formula & space group & method & bulk modulus K [GPa] \\
\hline
Ni2YbSi2 & I4/mmm & ML-r2SCAN meta-GGA & 131 \\
Ir3Mn3Hf2 & Pmmm & ML-r2SCAN meta-GGA & 179 \\
Au2Rh2Pd5Bi2Cu2 & I4_122 & ML-r2SCAN meta-GGA & 154 \\
Au9PbNi4O21 & P3 & ML-r2SCAN+U & 95 \\